amorphous SiO2-La2O3 (molar ratio 76.5:23.5) | ML-r2SCAN (remark: a learned potential made the glass) | formation energy -3.25 eV/atom
amorphous SiO2-MgO (molar ratio 84:16) | ML-r2SCAN (remark: a learned potential made the glass) | formation energy -2.91 eV/atom
amorphous Al2O3-La2O3-SiO2 (molar ratio 35.5:25.8:38.7) | ML-r2SCAN (remark: a learned potential made the glass) | formation energy -3.31 eV/atom
amorphous La2O3-Al2O3-MgO (molar ratio 46.6:25.9:27.6) | ML-r2SCAN (remark: a learned potential made the glass) | formation energy -3.33 eV/atom
amorphous Y2O3-Ta2O5-SiO2-Al2O3 (molar ratio 29:24.2:38.7:8.1) | ML-r2SCAN (remark: a learned potential made the glass) | formation energy -3.26 eV/atom
amorphous S63Ge27Sb10 | ML-r2SCAN+D3 (remark: a learned potential made the glass) | formation energy -0.26 eV/atom
amorphous Te32As25Ge20Si12Se11 | ML-r2SCAN+D3 (remark: a learned potential made the glass) | formation energy 0.02 eV/atom
amorphous Si59Mg41 oxynitride with 18% N | ML-r2SCAN (remark: a learned potential made the glass) | formation energy -2.55 eV/atom
amorphous Te61Ge35Ga4 | ML-r2SCAN+D3 (remark: a learned potential made the glass) | formation energy 0.03 eV/atom
amorphous Se72Ge18S10 | ML-r2SCAN+D3 (remark: a learned potential made the glass) | formation energy -0.08 eV/atom
amorphous Te48As23Ge20S9 | ML-r2SCAN+D3 (remark: a learned potential made the glass) | formation energy 0.06 eV/atom
amorphous Si0.5La0.39Al0.11O0.93N0.55 | ML-r2SCAN (remark: a learned potential made the glass) | formation energy -2.56 eV/atom
amorphous S63Ge31Sb6 | ML-r2SCAN+D3 (remark: a learned potential made the glass) | formation energy -0.26 eV/atom
amorphous Si0.63Y0.21Al0.16O1.28N0.36 | ML-r2SCAN (remark: a learned potential made the glass) | formation energy -2.67 eV/atom
amorphous S56Sb31Te8Si5 | ML-r2SCAN+D3 (remark: a learned potential made the glass) | formation energy -0.25 eV/atom
amorphous GeO2-SrO-Al2O3-TiO2 (molar ratio 57.1:23.1:9.9:9.9) | ML-r2SCAN (remark: a learned potential made the glass) | formation energy -2.62 eV/atom
amorphous Si58Y31Sm11 oxide | ML-r2SCAN (remark: a learned potential made the glass) | formation energy -3.26 eV/atom
amorphous As47Se46Ge7 | ML-r2SCAN+D3 (remark: a learned potential made the glass) | formation energy -0.01 eV/atom
amorphous Si40Al38Sr22 oxide | ML-r2SCAN (remark: a learned potential made the glass) | formation energy -3.13 eV/atom
amorphous S36Ge31Te16Ga12As5 | ML-r2SCAN+D3 (remark: a learned potential made the glass) | formation energy -0.23 eV/atom
amorphous S49Sb35As16 | ML-r2SCAN+D3 (remark: a learned potential made the glass) | formation energy -0.13 eV/atom
amorphous Si0.73Al0.18Ta0.09O1.04N0.61 | ML-r2SCAN (remark: a learned potential made the glass) | formation energy -2.15 eV/atom
amorphous SiO2-Y2O3-Al2O3 (molar ratio 63:28.1:8.9) | ML-r2SCAN (remark: a learned potential made the glass) | formation energy -3.32 eV/atom
amorphous Se49Te37Ga14 | ML-r2SCAN+D3 (remark: a learned potential made the glass) | formation energy -0.14 eV/atom
amorphous Ge50Te42Si8 | ML-r2SCAN+D3 (remark: a learned potential made the glass) | formation energy 0.07 eV/atom
amorphous Te85Si15 | ML-r2SCAN+D3 (remark: a learned potential made the glass) | formation energy 0.08 eV/atom
amorphous SiO2-Y2O3 (molar ratio 83.7:16.3) | ML-r2SCAN (remark: a learned potential made the glass) | formation energy -3.15 eV/atom
amorphous Ge80Si20 | ML-r2SCAN+D3 (remark: a learned potential made the glass) | formation energy -0.24 eV/atom
amorphous Al39Y31Ta30 oxide | ML-r2SCAN (remark: a learned potential made the glass) | formation energy -3.28 eV/atom
amorphous Si0.53Sc0.47O1.31N0.31 | ML-r2SCAN (remark: a learned potential made the glass) | formation energy -2.87 eV/atom
amorphous Al52As39Ti9 oxynitride with 21% N | ML-r2SCAN (remark: a learned potential made the glass) | formation energy -2.30 eV/atom
amorphous Se67Al17Ge16 | ML-r2SCAN+D3 (remark: a learned potential made the glass) | formation energy -0.42 eV/atom